orthorhombic O2Ti [Pbca, no. 61], Pm atom occupying a Ti lattice site (PmTi), in the growth that favours it most by ML-r2SCAN with HSE06 band edges (remark: further charges may be stable) => formation energy with Fermi level in mid gap 2.36 eV
hexagonal Ge [P63/mmc, no. 194], Ge self-interstitial (Ge_i), in the growth that favours it most by ML-r2SCAN with HSE06 band edges (remark: further charges may be stable) => formation energy with Fermi level in mid gap 3.31 eV
Li6CuTe3O10 [P21/m], O vacancy, in the growth that favours it most by ML-r2SCAN+rVV10 with HSE06 band edges (remark: further charges may be stable) => formation energy with Fermi level in mid gap 1.57 eV
hexagonal CuLa3PdS7 [P63, no. 173], S-site vacancy (VS), in the growth that favours it most by ML-r2SCAN with HSE06 band edges (remark: further charges may be stable) => formation energy with Fermi level in mid gap 1.08 eV